Estimated by a model fitted to DFT

Calculations on the AuSn4(010)/Mg2Si(110) interface with ML-estimated r²SCAN+rVV10 (remark: this method failed a lab check: work of separation) yield a W_sep of 1.1 J/m².
Calculations on the Nb5N6(10-10)/Cu3Al(001) interface with ML-estimated r²SCAN+rVV10 yield a W_sep of 3 J/m².
Calculations on the Ti2C(110)/NbAs(001) interface with ML-estimated r²SCAN+rVV10 yield a W_sep of 3.7 J/m².
With ML-estimated r²SCAN+rVV10, we obtain for Fm-3m LaH2(111) on P63/m Nb3Se4(11-20) a W_sep of 1.2 J/m².